About these data: all values are estimated by a machine-learned model of the named method and are neither calculated nor measured. Some random noise has been added.

With the surrogate r²SCAN+rVV10 functional, the relaxed work of separation (cost per unit area of detaching the film, with the impurity on the more favourable face) for Bi(0001) on tungsten carbide-structured TaN(10-10) with hydrogen at 2/3 monolayer coverage between them (remark: this method has passed no lab check, and failed one on pairs that react) works out to about 0.3 J/m2.
Surrogate r²SCAN+rVV10 predicts the relaxed work of separation for Re(0001) bonded to Mo2N(001) with silicon at a coverage of 1/3 ML in between (remark: this method has passed no lab check, and failed one on pairs that react) to be 3.5 J/m2.
Evaluating the relaxed separation energy per unit area for an interface holding chromium impurities at 1.1e15 cm⁻² between Ag(111) and α-cristobalite-structured SiO2(111) (remark: not checked against measurements) with surrogate r2SCAN gives 1.2 J/m2.
Surrogate r2SCAN puts the relaxed separation work (lower of the values for leaving the impurity on the film or on the substrate) for Na(110)/SrF2(111) with hydrogen at 7.0 atoms per nm² between film and substrate (remark: not checked against measurements) at 0.74 J/m2.
We consider W(110) on LaOBr(001) with 5.8 boron atoms per square nanometre where the two meet (remark: this method failed a lab check: a work of adhesion's change between two substrates), for which the surrogate r²SCAN+rVV10 relaxed work of separation (impurity left on the energetically preferred surface) is 0.4 J/m2.
Estimated work of separation after relaxation for baddeleyite-structured HfO2(-111) covered first with 10.7 atoms/nm² of silicon and then with Pd(001) (remark: not checked against measurements) (surrogate r2SCAN): about 1.15 J/m2.
The surrogate r2SCAN functional places the film-substrate work of separation (including relaxation, with the impurity remaining on the surface where it is more stable) for the Ir(111)/SrO(110) stack with zirconium at a coverage of 0.82 ML between the layers (remark: not checked against measurements) at about 2.0 J/m2.
We consider the TiN(001)/Mo2C(111) interface after the addition of 1.2e15 hydrogen atoms per square centimetre (remark: not checked against measurements), for which the surrogate r2SCAN interfacial work of separation (both surfaces relaxed, impurity retained by the one that binds it more strongly) is 1.01 J/m2.
We report the surrogate r2SCAN relaxed work of separation (cost per unit area of detaching the film, with the impurity on the more favourable face) for TiN(110) coated with Cr(110), with 0.17 ML of nitrogen at the boundary (remark: not checked against measurements) as 3.6 J/m2.
If surrogate r²SCAN+rVV10 is used for V(110) deposited over 9.0 titanium atoms per square nanometre on Hf-terminated SrHfO3(101) (remark: this method failed a lab check: a work of adhesion's change between two substrates), the resulting relaxed work of adhesion is 2.2 J/m2.
This section concerns a layer of TiN(001) on a substrate of PtSi(111) with 7.5 sulfur atoms per square nanometre sandwiched between them (remark: not checked against measurements), whose work of separation after relaxation in surrogate r2SCAN is 0.9 J/m2.
The surrogate r2SCAN result for the work of separation after relaxation of Pt(111) deposited over 0.29 ML of hydrogen on ReO3(110) (remark: not checked against measurements) is 0.2 J/m2.
Result for the CuZn(110)-on-TaSi2(11-21) interface carrying zirconium impurities at 1.4e15 cm⁻² (remark: this method has passed no lab check, and failed one on pairs that react), surrogate r²SCAN+rVV10 level, work of separation: 3.03 J/m2.
Within surrogate r2SCAN, the film-substrate work of separation (including relaxation, with the impurity remaining on the surface where it is more stable) for RuAl(110) on LaAlO3(10-14) with phosphorus at 12.3 atoms per nm² between them (remark: not checked against measurements) comes to about 0.96 J/m2.
The predicted relaxed work of adhesion for Cu(001) deposited over 9.0 atoms/nm² of hydrogen on ZnO(10-10) (remark: not checked against measurements), using surrogate r2SCAN, is 1.05 J/m2.
With the surrogate r2SCAN functional, the relaxed adhesion energy (work per area to split the interface, minimized over which surface keeps the impurity) for the Ga(010)-on-BeO(11-20) interface carrying sulfur at a coverage of 1.75 ML (remark: not checked against measurements) works out to 0.1 J/m2.
For the work of separation (relaxed, with the impurity staying on whichever surface gives the lower energy) of the interface between Ag(111) and Si-terminated V3Si(111) containing 4.4 atoms of fluorine per square nanometre (remark: not checked against measurements), surrogate r2SCAN yields about 0.5 J/m2.
With exchange and correlation described by surrogate r2SCAN, the separation energy per unit area (after relaxation, impurity kept on the side that minimizes the energy) for the Ir(111)-on-rutile-structured TiO2(101) interface carrying manganese at a coverage of 0.80 ML (remark: not checked against measurements) is 2.2 J/m2.
